ML-r2SCAN+SOC predicts that NdLuSc₂O₆ [#31] has a spin splitting ΔEVB of 0.42 meV.

ML-r2SCAN+U gives Ca₃La₈Mn₆O₅ [#102] a net magnetic moment μ of 0.002 μB/atom.